Machine-learning estimates, not calculations

Co2Al9(101) on a copper germanide (001) substrate by estimated r2SCAN+rVV10 -> ideal work of separation 2.54 J/m²
tetragonal zirconia(100) on an AlGaN2(100) [wurtzite (11-20)] substrate by estimated r2SCAN+rVV10 -> ideal work of separation 2.11 J/m²
P-62m Pt2Ge(10-10) on Pbcn Rh2O3(100) by estimated r2SCAN+rVV10 (remark: this method failed a lab check: work of separation) -> ideal work of separation 2.07 J/m²
rhodium(111) on a copper(110) substrate by estimated r2SCAN+rVV10 -> ideal work of separation 3.74 J/m²
LuPd(110) on a nickel(111) substrate by estimated r2SCAN+rVV10 -> ideal work of separation 3.67 J/m²
TmIn3(111) on a silver molybdate (111) substrate by estimated r2SCAN+rVV10 (remark: this method failed a lab check: work of separation) -> ideal work of separation 2.25 J/m²
I4/mmm K2HgO2(001) on Fddd Sc2S3(001) by estimated r2SCAN+rVV10 -> ideal work of separation 0.52 J/m²
copper monotelluride (001) on a SrCaSi(001) substrate by estimated r2SCAN+rVV10 (remark: this method failed a lab check: work of separation) -> ideal work of separation 1.08 J/m²
rhombohedral indium monoselenide (0001) on a boron(11-20) substrate by estimated r2SCAN+rVV10 -> ideal work of separation 1.34 J/m²
BST50(110) [perovskite (100)] on a c-BN(100) substrate by estimated r2SCAN+rVV10 -> ideal work of separation 3 J/m²
rhenium(0001) on a cesium hexachloroplumbate(IV) (100) substrate by estimated r2SCAN+rVV10 (remark: this method failed a lab check: work of separation) -> ideal work of separation 0.44 J/m²
Ca4Bi2O(001) on a lithium chloride (100) substrate by estimated r2SCAN+rVV10 -> ideal work of separation 0.3 J/m²